Task: estimate the ML-r2SCAN+rVV10 result for C$_6$H$_{10}$BF$_4$N$_3$O$_2$ (space group P2$_1$).
Answer: predicted band gap 4.6 eV

Task: estimate the ML-r2SCAN with HSE06 band edges result for the Hf$_3$Ge$_2$/Si(001) metal-semiconductor junction (remark: this method failed a lab check).
Answer: φ$_{Bn}$ 0.3 eV